Rough figures, taken from calculations and perturbed at random.

The predicted ΔE$_{v}$ (Al$_{0.375}$Ga$_{0.625}$As relative to In$_{0.0625}$Al$_{0.1875}$Ga$_{0.75}$As) for Al0.375Ga0.625As/In0.0625Al0.1875Ga0.75As on GaAs(001), using approximate HSE06+SOC, is about -0.2 eV.
In this work, the ΔE$_{v}$ (Na$_{0.5}$Ag$_{0.5}$NbO$_{3}$ relative to NaTaO$_{3}$) for Na0.5Ag0.5NbO3/NaTaO3 on SrTiO3(001) at the approximate dielectric-dependent hybrid+SOC level is 1.0 eV.
Based on approximate HSE06+SOC, the ΔE$_{v}$ (AlAs$_{0.3125}$Sb$_{0.6875}$ relative to InAs) for the AlAs$_{0.3125}$Sb$_{0.6875}$/InAs interface on GaSb(110) is estimated at 0.16 eV.
Density functional theory with approximate HSE06+SOC puts the ΔE$_{v}$ (Al$_{0.9375}$Ga$_{0.0625}$Sb relative to InAs$_{0.875}$P$_{0.125}$) for Al0.9375Ga0.0625Sb/InAs0.875P0.125 on InAs(110) at 0.08 eV.
